| formula | space group | case | method | remark | result |
|---|---|---|---|---|---|
| ThB | Cmcm | (010) surface | ML-r²SCAN+rVV10 | - | specific surface energy 1.0 J m-2 |
| KNaBe2F6 | C2/c, No. 15 | F interstitial | ML-r²SCAN with HSE06 band edges | further charges may be stable | transition level ε(0/+) measured from the VBM 1.0 eV |